Surrogate-model predictions

Within ML-predicted HSE06, one Li atom in place of a host Al atom directly beside the As-on-O substitution in α-Al2O3 is found to have an energy gain upon As_O(+3) + Li_Al(0) → As_O–Li_Al(+3) of 5.31 eV.

Within surrogate r2SCAN, Fe_int^+1 in HfO2 [Pca21] (polar orthorhombic) is found to have an energy barrier for diffusion (excluding formation) of 2.24 eV.

A vacancy of Ga next to interstitial vanadium (V, which isn't a vacancy) in beta-Ga2O3 [C2/m] was studied in estimated HSE06 (remark: shallow levels aren't counted), where its transition level above valence band (0/-1) equals 2.7 eV.

Within ML-HSE06, the 1NN complex of a single F interstitial with an interstitial Mn atom in rutile TiO2 [P42/mnm] is found to have a binding energy (positive if they attract) (F_i(-1) + Mn_i(+3) → F_i–Mn_i(+2)) of 0.38 eV.

Helium migration by the interstitial mechanism in TiN [Fm-3m] (rock-salt) was studied in ML-r2SCAN, where its migration enthalpy equals 0.66 eV.

Within ML-HSE06, a N_i interstitial beside Nb replacing a Ga atom in wurtzite GaN [P63mc] (remark: shallow levels aren't counted) is found to have a thermodynamic charge transition level (+2/+1) from the valence band of 1.12 eV.

A potassium atom occupying a zirconium site paired with zinc replacing a zirconium atom in monoclinic ZrO2 was studied in ML-HSE06 (remark: shallow levels aren't counted), where its energy of the 0/-1 transition above the valence band top equals 0.95 eV.

Within ML-HSE06, the Ca_Mo substitutional defect in the first coordination shell of one As atom in place of a host S atom in bulk 2H-MoS2 (remark: shallow levels aren't counted) is found to have a thermodynamic +1/0 level above the valence band of 0.17 eV.

A gallium atom occupying a nitrogen site beside calcium replacing an aluminum atom in wurtzite AlN was studied in ML-estimated HSE06 (remark: shallow levels aren't counted), where its ε(-2/-3) − E_V equals 5.1 eV.

Within ML-estimated HSE06, a complex of Ga occupying one Y site and N at an interstitial site at nearest-neighbour separation in cubic Y2O3 [Ia-3] (remark: shallow levels aren't counted) is found to have a thermodynamic charge transition level (-2/-3) from the valence band of 4.34 eV.

The +2 state of the Ge interstitial in fluorite CaF2 was studied in ML-predicted r2SCAN, where its activation energy for migration equals 1.77 eV.

Within ML-r2SCAN, Cl on O moving with a neighbouring V_O in the +1 charge state in wurtzite BeO is found to have a migration barrier of 5.03 eV.

Within ML-estimated HSE06, the Ba_Si-F_i pair in α-quartz SiO2 is found to have a binding energy (attraction positive) for Ba_Si(-2) + F_i(-1) → Ba_Si–F_i(-3) of -0.48 eV.

The Cu_Zn-Se_O pair in wurtzite ZnO was studied in ML-predicted HSE06, where its reaction energy gain for Cu_Zn(+1) + Se_O(+1) → Cu_Zn–Se_O(+2) equals 0.72 eV.

The nearest-neighbour pair of Li substituting for Ga and an extra Cu atom between lattice sites in zinc-blende GaP was studied in ML-HSE06, where its binding energy (positive if they attract) (Li_Ga(-1) + Cu_i(+1) → Li_Ga–Cu_i(0)) equals 1.05 eV.

Within estimated r2SCAN, W in interstitial configuration [0] in quartz-type GeO2 is found to have a kinetic barrier to long-range diffusion of 1.46 eV.

The Pt interstitial, q = +2 in BAs (zinc-blende) was studied in surrogate r2SCAN, where its migration barrier equals 1.79 eV.

The Al_Ga substitutional defect adjacent to an interstitial N atom in zinc-blende GaAs was studied in ML-HSE06 (remark: shallow levels aren't counted), where its position of the +1/0 level above the VBM equals 0.28 eV.

C at a site normally held by Sb directly beside the Sn-on-Ga substitution in GaSb-I was studied in estimated HSE06, where its complex binding energy with E_F at the conduction band's bottom equals 0.34 eV.

Ge on Si's site next to interstitial Fe in 4H-SiC [P63mc] was studied in ML-predicted HSE06 (remark: shallow levels aren't counted), where its thermodynamic charge transition level (+2/+1) from the valence band equals 0.36 eV.

A nearest-neighbor pair of interstitial O and C at an O site in bixbyite In2O3 was studied in ML-HSE06, where its pair binding energy at total charge +5 equals 2.35 eV.

One Sr atom in place of a host C atom immediately neighbouring As substituting for C in diamond was studied in surrogate HSE06, where its binding energy (positive if they attract) (As_C(+1) + Sr_C(-2) → As_C–Sr_C(-1)) equals 2.16 eV.

Within ML-HSE06, Cd on Ge's site next to interstitial O in zinc-blende SiGe (an ordered alloy) (remark: shallow levels aren't counted) is found to have a location of ε(0/-1) above the valence band edge of 0.45 eV.

Within estimated HSE06, a Cd atom occupying a W site paired with Nb at a W site in 2H-WSe2 [P63/mmc] (remark: shallow levels aren't counted) is found to have an energy of the 0/-1 transition above the valence band top of 0.23 eV.

A single Se atom replacing Si and the Na interstitial on neighbouring sites in silicon was studied in surrogate HSE06, where its binding energy (positive if they attract) (Se_Si(0) + Na_i(+1) + e⁻ → Se_Si–Na_i(0)) equals 0.57 eV.

Within estimated HSE06, a nearest-neighbor pair of a Hf_Zn substitution and a Be_Zn substitution in zinc-blende ZnS [F-43m] is found to have a E_B (neutral) of 0.23 eV.

Within surrogate HSE06, one C atom in place of a host Si atom and the As_N substitutional defect on neighbouring sites in β-Si3N4 (remark: shallow levels aren't counted) is found to have a position of the 0/-1 level above the VBM of 3.91 eV.

Within ML-HSE06, a nearest-neighbor pair of an extra, interstitial nitrogen atom and a strontium atom occupying a tin site in α-SnO [P4/nmm] is found to have an equilibrium binding energy at the conduction band's bottom of 0.28 eV.

Within ML-HSE06, a complex of Ag at a Zn site and Ba in place of one In atom in crystalline InGaZnO4, with Ga and Zn ordered in rows is found to have a binding energy for Ag_Zn(+1) + Ba_In(+1) → Ag_Zn–Ba_In(+2) of -0.02 eV.

Within ML-r2SCAN, S substituting O and migrating via a O vacancy [+2] in LiTaO3 [R3c] (rhombohedral) is found to have a migration barrier of 2.08 eV.

A nearest-neighbor pair of Li in place of one Hf atom and Cu in place of one Zr atom in Hf0.5Zr0.5O2 in hafnia's polar orthorhombic form, with Hf and Zr in alternate (001) planes was studied in surrogate HSE06, where its binding energy of the -4 complex equals 0.3 eV.

A nearest-neighbor pair of a vacancy on the O site and an In atom occupying a Sr site in tetragonal SrTiO3 was studied in ML-estimated HSE06, where its binding energy of the complex formed via In_Sr(0) + v_O(+2) → In_Sr–v_O(+2) equals 0.07 eV.